# ML estimates for possibly hypothetical materials

When the (100) surface of cubic GaMo₄S₈ in F4̄3m, No. 216 (from the bulk band edges) is calculated with ML-DFT-HSE06, the ionization potential is 5.69 eV.
When cubic MgIn₄Cu₃Pd₈ in Fm3̄m, No. 225 is calculated with ML-DFT-r2SCAN, the formation energy is -0.47 eV/atom.
When tetragonal ZrS(001) deposited on monoclinic Y₂MoO₆(100) is calculated with ML-r2SCAN+rVV10 with HSE06 band edges (remark: this method failed a lab check), the electron barrier is 0.35 eV.
When TiNbSn2O8 in R-3m is calculated with ML-DFT-r2SCAN, the formation energy is -2.37 eV/atom.
We ran ML-r2SCAN+U on monoclinic MnAlW₂O₈ in Pc, No. 7 and found that its bulk modulus is 187 GPa.
When Cd on Cs's site in CsCdCl3 in Pnma is calculated with ML-DFT-HSE06 (remark: further charges may be stable), the transition level above valence band (0/-1) is 3.73 eV.
We ran ML-DFT-r2SCAN on tetragonal Rb₅MgH₇ in I4/mmm, No. 139 and found that its electron effective mass is 0.68 m_e.
We ran ML-r2SCAN+rVV10 on a neutral hydrogen vacancy in triclinic C₂₀H₂₀Br₆O₄PS₁₂ in P1̄, No. 2 (H-rich) and found that its formation energy is 1.33 eV.
We ran ML-HSE06 + SOC on the Hg₀.₄₃₇₅Zn₀.₄₃₇₅Cd₀.₁₂₅Te/Hg₀.₃₇₅Zn₀.₁₂₅Cd₀.₅Te interface, (001) orientation, at the in-plane lattice constant of CdTe (remark: this method failed a lab check) and found that its electron barrier from the first layer into the second is -0.03 eV.
When tetragonal LiCr(TeO₃)₂ in I4̄2d, No. 122 is calculated with ML-PBEsol+U (remark: without LO-TO splitting), the highest zone-center phonon is 791 cm-1.
When tetragonal Ni₂AlB₂ in I4₁/amd, No. 141 is calculated with ML-DFT-r2SCAN, the predicted band gap is 0.00 eV.
When SeBr2 in I41/amd is calculated with ML-r2SCAN+rVV10, the formation energy is -0.02 eV/atom.